ML estimates for possibly hypothetical materials.

ML-r2SCAN+U run on AlPtTiO6 (P63/m) finished: highest plasma frequency = 1.78 eV
ML-DFT-HSE06 run on K3Mg2Cl7 (I4/mmm) finished: predicted least direct gap with spin-orbit coupling = 6.35 eV
ML-DFT-r2SCAN run on La5Ir2P (I4/mcm) finished: spin polarisation at Fermi level = 2 %
ML-DFT-r2SCAN run on Ca8PdGa2 (C2/m) finished: cohesive energy with spin-orbit coupling = 2.75 eV/atom
ML-DFT-r2SCAN run on Ca2Ga2O5 (Pm) finished: refractive index = 1.91
ML-DFT-r2SCAN run on AuZr4N3 (P63/mmc) finished: states at Fermi level with spin-orbit coupling = 0.353 per eV per atom
ML-r2SCAN+rVV10 run on amorphous Zn56Al34Sn10 oxide (remark: a learned potential made the glass) finished: mean coordination of the cations = 4.44
ML-r2SCAN+D4 run on SbSc2I2 (R-3m) finished: density = 4.99 g/cm³
ML-DFT-r2SCAN run on Ba2ZnIn7 (P4mm) finished: interband ε2 (0.5 eV) = 48
ML-r2SCAN+rVV10 run on Ge2As2Te5(0001) with a barium hydride chloride (001) overlayer finished: shortest distance across = 3.56 Å
ML-DFT-r2SCAN run on Ag2Al2Se3O (C2) finished: largest harvesting figure = 2.53 GPa
ML-DFT-r2SCAN run on Zr2Si2Mo3O2 (P-6c2) finished: permittivity at 633 nm (ε2) = 21.9